| Compound | Symmetry | Functional | Remark | Predicted band gap [eV] |
|---|---|---|---|---|
| SrBi2S4 | Pbam | ML-r2SCAN+rVV10 | - | 1.50 |
| tetragonal Sr₄RhGa | P4/mmm | ML-DFT-r2SCAN | - | 0.00 |
| TlSnS3 | P-1 | ML-r2SCAN+rVV10 | - | 1.32 |
| cubic TmAu₂Cd | Fm3̄m | ML-DFT-r2SCAN | 4f levels left out | 0.00 |
| orthorhombic KPtUS₃ | Cmcm | ML-r2SCAN+rVV10 | - | 0.00 |
| hexagonal VS | P6̄m2 | ML-r2SCAN+rVV10 | - | 0.00 |
| Ho2Ni4B4PdRh | C2/m | ML-DFT-r2SCAN | 4f levels left out | 0.00 |
| V3RuPd2 | P4/mmm | ML-DFT-r2SCAN | - | 0.00 |